Output of a DFT surrogate for possibly hypothetical materials (not simulated directly):

ML-r2SCAN+rVV10 with HSE06 band edges predicts that Ir(111) on C(110) (diamond structure) has a φ_Bn of 4.13 eV. ML-r2SCAN+rVV10 with HSE06 band edges gives Bi(0001) on Sr-ended SrHfO3(101) (orthorhombic perovskite structure) a φ_Bn of 3.53 eV. ML-r2SCAN+rVV10 with HSE06 band edges predicts that Pt3Sn(111) on SiC(110) (zinc blende structure) has a φ_Bn of 0.87 eV. ML-r2SCAN+rVV10 with HSE06 band edges predicts that Cu(001) on Y2Si2O7(110) (thortveitite structure) has a φ_Bn of 2.38 eV. ML-r2SCAN+rVV10 with HSE06 band edges predicts that the Cr(110)–matlockite-structured BiOCl(001) interface has a φ_Bn of -0.05 eV. ML-r2SCAN+rVV10 with HSE06 band edges gives the Au(111)–monazite-structured LaPO4(001) interface a φ_Bn of 4.02 eV. ML-r2SCAN+rVV10 with HSE06 band edges gives the Sn(100)–spinel-structured ZnGa2O4(001) interface a φ_Bn of 0.63 eV. ML-r2SCAN+rVV10 with HSE06 band edges gives the Pd(111)–TiO2(101) (anatase type) interface a φ_Bn of 0.46 eV. ML-r2SCAN+rVV10 with HSE06 band edges gives Al3Sc(111) on WO3(001) (monoclinic tungsten trioxide structure) a φ_Bn of -0.01 eV. ML-r2SCAN+rVV10 with HSE06 band edges predicts that Cu(001) on Ga2O3(0001) (corundum structure) has a φ_Bn of 1.61 eV. ML-r2SCAN+rVV10 with HSE06 band edges predicts that the Ag(001)–rock salt-structured NaCl(110) interface has a φ_Bn of 2.62 eV. ML-r2SCAN+rVV10 with HSE06 band edges gives Cu(001) on SrO(001) (rock salt structure) a φ_Bn of 2.20 eV.